Surrogate-model predictions for materials that may not exist (not first-principles results).

ML-r²SCAN gives trigonal KBaSb2V6O18 (P312, no. 149) a highest magnetic moment on any atom of 0.9 μB.